Task: estimate the ML-r2SCAN meta-GGA result for Sc3CoC4 on 6H-SiC(0001).
Answer: interfacial energy σ 1.49 J/m^2

Q: What does ML-r2SCAN meta-GGA give for the Hf$_{3}$Rh$_{5}$/H-terminated diamond(111) contact?
A: The interfacial energy σ is 1.06 J/m^2.

Task: estimate the ML-r2SCAN meta-GGA result for the Nb$_{3}$Ir/α-Ga$_{2}$O$_{3}$(0001) contact.
Answer: interfacial energy σ -0.41 J/m^2

Task: estimate the ML-r2SCAN meta-GGA result for the ZrC/BP(001) contact.
Answer: interfacial energy σ 1.09 J/m^2

Task: estimate the ML-r2SCAN meta-GGA result for ZrSi on AlAs(110).
Answer: interfacial energy σ 0.90 J/m^2

Task: estimate the ML-r2SCAN meta-GGA result for the VPd$_{3}$/CdTe(001) contact.
Answer: interfacial energy σ 0.51 J/m^2

Task: estimate the ML-r2SCAN meta-GGA result for the TaCr$_{2}$/InGaP$_{2}$(110) contact.
Answer: interfacial energy σ 0.72 J/m^2

Task: estimate the ML-r2SCAN meta-GGA result for the Lu$_{5}$Si$_{3}$/O-terminated diamond(001) contact.
Answer: interfacial energy σ -5.34 J/m^2

Task: estimate the ML-r2SCAN meta-GGA result for VGe2 on GaN(10-10).
Answer: interfacial energy σ 1.64 J/m^2

Task: estimate the ML-r2SCAN meta-GGA result for VIr3 on AlGaAs2(110).
Answer: interfacial energy σ 1.06 J/m^2

Q: What does ML-r2SCAN meta-GGA give for Ru2Si on AlGaAs2(001)?
A: The interfacial energy σ is 1.13 J/m^2.

Q: What does ML-r2SCAN meta-GGA give for the NbRh$_{3}$/GaSb(001) contact?
A: The interfacial energy σ is 0.51 J/m^2.

Q: What does ML-r2SCAN meta-GGA give for the Ta$_{5}$B$_{6}$/GaN(10$\bar{1}$0) contact?
A: The interfacial energy σ is 2.15 J/m^2.

Q: What does ML-r2SCAN meta-GGA give for the YIr/O-terminated diamond(001) contact?
A: The interfacial energy σ is -5.87 J/m^2.

Task: estimate the ML-r2SCAN meta-GGA result for ScAs on InAs(001).
Answer: interfacial energy σ 0.84 J/m^2

Q: What does ML-r2SCAN meta-GGA give for Ni3Si on InAlAs2(001)?
A: The interfacial energy σ is 1.27 J/m^2.

Task: estimate the ML-r2SCAN meta-GGA result for Ca on α-Ga2O3(0001).
Answer: interfacial energy σ -6.35 J/m^2

Q: What does ML-r2SCAN meta-GGA give for Mo2C on InAs(110)?
A: The interfacial energy σ is 1.62 J/m^2.

Q: What does ML-r2SCAN meta-GGA give for the Sn$_{2}$Ti/GaN(000$\bar{1}$) contact?
A: The interfacial energy σ is 0.63 J/m^2.

Q: What does ML-r2SCAN meta-GGA give for the LaNi$_{5}$/AlGaSb$_{2}$(001) contact?
A: The interfacial energy σ is -0.27 J/m^2.

Task: estimate the ML-r2SCAN meta-GGA result for the Ti$_{4}$P$_{3}$/F-terminated diamond(001) contact.
Answer: interfacial energy σ -2.28 J/m^2

Task: estimate the ML-r2SCAN meta-GGA result for the Be/CdSe(10$\bar{1}$0) contact.
Answer: interfacial energy σ 1.43 J/m^2

Q: What does ML-r2SCAN meta-GGA give for the NbIr/BAs(001) contact?
A: The interfacial energy σ is 1.17 J/m^2.

Q: What does ML-r2SCAN meta-GGA give for the ScIr/Ga$_{2}$AsSb(110) contact?
A: The interfacial energy σ is 0.46 J/m^2.